| Crystal | Symmetry | System | Functional | Isotropic surface stress f (tensile positive) [N/m] |
|---|---|---|---|---|
| VNb2C3 | C2/m, No. 12 | (1 3 1) facet | ML-DFT-r2SCAN | 3.55 |